Neural-network predictions (not simulated directly).

crystal & theory & density [g/cm³] \\
\hline
non-crystalline SiO$_2$-Al$_2$O$_3$-TiO$_2$ (27.4 mol% Al$_2$O$_3$ and 15.3 mol% TiO$_2$, balance SiO$_2$) & an ML model of a learned potential & 2.55 \\
non-crystalline Ta$_{0.4}$Si$_{0.32}$Al$_{0.28}$O$_{1.1}$N$_{0.64}$ & an ML model of a learned potential & 5.23 \\
amorphous As59Te41 & an ML model of a learned potential & 5.23 \\
non-crystalline SiO$_2$-Al$_2$O$_3$-Sc$_2$O$_3$-TiO$_2$ (12.6 mol% Al$_2$O$_3$, 9.6 mol% TiO$_2$ and 7.2 mol% Sc$_2$O$_3$, balance SiO$_2$) & an ML model of a learned potential & 2.47 \\
non-crystalline Te$_{44}$Ge$_{27}$Ga$_{23}$Si$_6$ & an ML model of a learned potential & 5.02 \\
amorphous Ta67Ti13Mg13Si7 oxide & an ML model of a learned potential & 5.84 \\
non-crystalline Si$_{0.5}$Sr$_{0.23}$Ta$_{0.21}$Ti$_{0.06}$O$_{1.51}$N$_{0.25}$ & an ML model of a learned potential & 4.21 \\
non-crystalline Se$_{0.5}$S$_{0.5}$ & an ML model of a learned potential & 3.15 \\